ML estimates for known or invented materials (not simulated directly).

We ran ML-r²SCAN and r²SCAN+rVV10 on dicesium trisulfide (space group Cmc21, no. 36) and found that its highest polar longitudinal frequency is 472 cm-1.

We ran ML-DFT-r2SCAN on Na4Ba3Ge2N6 (space group C2/m, no. 12) and found that its highest polar longitudinal frequency is 712 cm-1.

We ran ML-DFT-r2SCAN on Sr2(CN2)Br2 (space group C2/m, no. 12) and found that its highest polar longitudinal frequency is 2021 cm-1.

When magnesium fluoride (space group P42/mnm, no. 136) is calculated with ML-DFT-r2SCAN, the highest polar longitudinal frequency is 643 cm-1.

We ran ML-DFT-r2SCAN on gallium trichloride (space group Ibam, no. 72) and found that its highest polar longitudinal frequency is 404 cm-1.

When MgTiFe2Cu2B2O12 (space group R-3, no. 148) is calculated with ML-r²SCAN+U and HSE06, the highest polar longitudinal frequency is 1113 cm-1.

When CaNi2Fe(AsO4)3 (space group Imma, no. 74) is calculated with ML-r²SCAN+U and PBEsol+U, the highest polar longitudinal frequency is 921 cm-1.

When Zr2O(VO4)2 (space group C2/m, no. 12) is calculated with ML-DFT-r2SCAN, the highest polar longitudinal frequency is 1069 cm-1.

When RaAg2S2 (space group I41/amd, no. 141) is calculated with ML-r²SCAN and r²SCAN+rVV10, the highest polar longitudinal frequency is 334 cm-1.

We ran ML-DFT-r2SCAN on Ba2AgF7 (space group C2/c, no. 15) and found that its highest polar longitudinal frequency is 549 cm-1.

We ran ML-r²SCAN and r²SCAN+rVV10 on RbCu2I3 (space group Cmcm) and found that its highest polar longitudinal frequency is 175 cm-1.

When rubidium hexachloroplumbate (space group Fm-3m, no. 225) is calculated with ML-r²SCAN and r²SCAN+rVV10, the highest polar longitudinal frequency is 294 cm-1.

When C15H11N3O3 (space group Cc) is calculated with ML-DFT-r2SCAN, the highest polar longitudinal frequency is 3302 cm-1.

When Ca3BCNCl2 (space group P1, no. 1) is calculated with ML-DFT-r2SCAN, the highest polar longitudinal frequency is 1610 cm-1.

When Fe2As2Se7 (space group P21/c, no. 14) is calculated with ML-r²SCAN+U and HSE06, the highest polar longitudinal frequency is 291 cm-1.

We ran ML-DFT-r2SCAN on MgAu2O4 (space group I41/a, no. 88) and found that its highest polar longitudinal frequency is 676 cm-1.